CsNa2Ga2H9 in P42/ncm was studied in ML-r²SCAN, where its electron effective mass equals 0.57 mₑ.
Within ML-r2SCAN+rVV10, CsUO3Br in P21/m is found to have an electron effective mass of 26.5 mₑ.
monolayer PdS2 on PdBi2 was studied in ML-r2SCAN+rVV10 with HSE06 band edges (remark: this method failed a lab check), where its electron Schottky barrier equals 0.40 eV.
A (001)-oriented surface of Cs4B9S9 in P-1 (from the bulk band edges) was studied in ML-HSE06, where its ionization energy equals 5.13 eV.